Au (space group Fm-3m), single silicon impurity atom by ML-r2SCAN => enthalpy of solution from the pure element 0.98 eV
amorphous Si43Ti29La24Ca4 oxide by ML-r²SCAN+rVV10 (remark: a learned potential made the glass) => dens. 3.92 g/cc
Ni3W2Si (space group R-3m), (01-15) slab by ML-r2SCAN => work function Φ 4.64 eV
AgRuSc4 (space group P4/mmm) by ML-r2SCAN => intraband plasma frequency 2.87 eV
Ir3Ti2Ca (space group P4/mmm) by ML-r2SCAN => rigidity modulus 74 GPa
amorphous Ir81Pb19 oxide by ML-r²SCAN+rVV10 (remark: a learned potential made the glass) => energy of formation ΔEf -1.23 eV/atom
Zn3BiO3As (space group P63/mmc), for T = 300 K by ML-r2SCAN => lattice thermal conductivity κl in the absence of isotopic disorder 3.6 W m-1 K-1
Mg11As4Se5 (space group C2/m) by ML-r2SCAN (remark: without LO-TO splitting) => top zone-centre optical mode 346 1/cm
melt-quenched amorphous Se-S-Ge (40 at.% S and 7 at.% Ge, balance Se) by ML-r²SCAN+rVV10 (remark: a learned potential made the glass) => Young's modulus 10.7 GPa
ordered Mn3Ge0.5Si0.5 (space group P4/mmm) by ML-r2SCAN => intraband plasma frequency 2.92 eV
C9H19O5P (space group P-1), (110) slab by ML-r2SCAN => E_vac − E_VBM 6.09 eV
Sn12MgY4 (space group Im-3m) by ML-r²SCAN+rVV10, quasi-harmonic to first order => direction-averaged linear expansion coefficient αL(300 K) computed with the r2SCAN functional 17.9 ppm/°C
amorphous Y13Sn41Te46 by ML-r²SCAN+rVV10 (remark: a learned potential made the glass) => dens. 5.75 g/cc
Cu2Mn3CrHf6O24 (space group P1) by ML-r²SCAN+U => mh 7.4 m_e
melt-quenched amorphous S-Ga-As (14 at.% Ga and 12 at.% As, balance S) by ML-r²SCAN+D3 (remark: a learned potential made the glass) => estimated E_gap (excl. tail states) 1.72 eV
ULu6O12 (space group R-3) by ML-r2SCAN => estimated E_gap 1.99 eV